crystal	space group	case	method	result
Ag2ZnSiTe2Se2	Fmm2	at 300 K	ML-r2SCAN+rVV10	isotopically pure lattice thermal conductivity 0.71 W/(m K)
AgSnVO₅	C2/c	-	ML-DFT-r2SCAN	mean lattice thermal conductivity with one isotope of each element at 300 K by the Boltzmann equation in r2SCAN 1.44 W/(m K)
Ba₃Y₃P₂Au₃Se₁₂	P1̄	-	ML-DFT-r2SCAN	mean lattice thermal conductivity with one isotope of each element at 300 K by the Boltzmann equation in r2SCAN 0.48 W/(m K)
MgSi2O5	P-1	-	ML-DFT-r2SCAN	mean lattice thermal conductivity with one isotope of each element at 300 K by the Boltzmann equation in r2SCAN 7.9 W/(m K)
SrAcCd₂AgF₁₀	P1̄	-	ML-DFT-r2SCAN	mean lattice thermal conductivity with one isotope of each element at 300 K by the Boltzmann equation in r2SCAN 1.34 W/(m K)
perovskite cadmium metastannate	-	-	ML-DFT-r2SCAN	mean lattice thermal conductivity with one isotope of each element at 300 K by the Boltzmann equation in r2SCAN 4.0 W/(m K)
La₃AlS₆	Cmc2₁	-	ML-r2SCAN+rVV10	mean lattice thermal conductivity with one isotope of each element at 300 K by the Boltzmann equation in r2SCAN 2.93 W/(m K)
BaDy₂MnO₅	Pnma	absolute temperature 300 K	ML-r2SCAN+U	isotopically pure lattice thermal conductivity 3.16 W/(m K)
AgSc₅S₈	C2/m	absolute temperature 300 K	ML-r2SCAN+rVV10	isotopically pure lattice thermal conductivity 1.74 W/(m K)
NaHoSe₂	P6₃/mmc	-	ML-r2SCAN+rVV10	mean lattice thermal conductivity with one isotope of each element at 300 K by the Boltzmann equation in r2SCAN 3.6 W/(m K)
SrGeP2	C2/c	at 300 K	ML-DFT-r2SCAN	isotopically pure lattice thermal conductivity 1.41 W/(m K)
Ca3(AcO3)P	P1	at 300 K	ML-DFT-r2SCAN	isotopically pure lattice thermal conductivity 2.56 W/(m K)
K₅(O₂)Br₃	P4/mbm	absolute temperature 300 K	ML-DFT-r2SCAN	isotopically pure lattice thermal conductivity 0.65 W/(m K)
CuTi2SbO6	P31m	at 300 K	ML-DFT-r2SCAN	isotopically pure lattice thermal conductivity 2.58 W/(m K)
CsGe₂VBr₈	P3̄	absolute temperature 300 K	ML-r2SCAN+U+rVV10	isotopically pure lattice thermal conductivity 0.48 W/(m K)
Al₁₆Sb₃P₉S₄	Amm2	temperature: 300	ML-r2SCAN+rVV10	mean lattice thermal conductivity with one isotope of each element at 300 K by the Boltzmann equation in r2SCAN 17.2 W/(m K)
KHoS₂	P31m	absolute temperature 300 K	ML-r2SCAN+rVV10	isotopically pure lattice thermal conductivity 4.7 W/(m K)
CsRbNa₂S₂	P4mm	absolute temperature 300 K	ML-r2SCAN+rVV10	isotopically pure lattice thermal conductivity 1.46 W/(m K)
Li₂In₂GeO₆	Cc	absolute temperature 300 K	ML-DFT-r2SCAN	isotopically pure lattice thermal conductivity 4.8 W/(m K)
LiIn(SeS₄)₂	C2/m	absolute temperature 300 K	ML-DFT-r2SCAN	isotopically pure lattice thermal conductivity 1.33 W/(m K)
Li5CuBPS3	P21/m	at 300 K	ML-DFT-r2SCAN	isotopically pure lattice thermal conductivity 1.66 W/(m K)
Sr₂CaBO₄F	Fmmm	-	ML-DFT-r2SCAN	mean lattice thermal conductivity with one isotope of each element at 300 K by the Boltzmann equation in r2SCAN 1.81 W/(m K)
CuGaAl₂O₅	Pmn2₁	absolute temperature 300 K	ML-DFT-r2SCAN	isotopically pure lattice thermal conductivity 9.8 W/(m K)
CaSiP₂	C2/c	-	ML-r2SCAN+rVV10	mean lattice thermal conductivity with one isotope of each element at 300 K by the Boltzmann equation in r2SCAN 2.55 W/(m K)